Estimates for ideal, clean interfaces

MoB2 (10-14)/YMg (100)
functional: ML-estimated r²SCAN+rVV10
work of separation: 3.06 J/m²

SrO (100)/GeSe (001)
functional: ML-estimated r²SCAN+rVV10
work of separation: 0.89 J/m²

NaBr (100)/MoO3 (100)
functional: ML-estimated r²SCAN+rVV10
work of separation: 0.16 J/m²

R-3 La4Ti3O12(0001) on R-3 MgTiO3(01-12)
functional: ML-estimated r²SCAN+rVV10
work of separation: 1.31 J/m²

Al(111) on BN(110) (zinc blende structure)
functional: ML-estimated r²SCAN+rVV10
remark: this method failed its lab check
work of separation: 1.11 J/m²

Ir3Si (001)/Sr4As2O (001)
functional: ML-estimated r²SCAN+rVV10
remark: this method failed a lab check: work of separation
work of separation: 1.99 J/m²

hexagonal CuAlO2 (10-10)/AgCl (100)
functional: ML-estimated r²SCAN+rVV10
work of separation: 0.56 J/m²

Co2MnGa (110)/KTbS2 (10-14)
functional: ML-estimated r²SCAN+rVV10
remark: this method failed a lab check: work of separation
work of separation: 1.31 J/m²